Estimated by a model fitted to DFT

At the ML-estimated r2SCAN+rVV10 level, trigonal SrSb2O6(11-20) on top of α-GaGeTe(0001) shows a work of separation of 0.34 J/m^2.
According to ML-estimated r2SCAN+rVV10, a film of CuPd(110) on Ta-terminated aluminium diboride-type TaB2(0001) (remark: this method has passed no lab check, and failed one on pairs that react) has a work of separation of 4.85 J/m^2.
At the ML-estimated r2SCAN+rVV10 level, Fm-3m Ag(110) on Pm-3m RuAl(111) shows a work of separation of 2.86 J/m^2.
At the ML-estimated r2SCAN+rVV10 level, cubic ZrC(100) on top of L21 Co2FeSi(110) shows a work of separation of 3.43 J/m^2.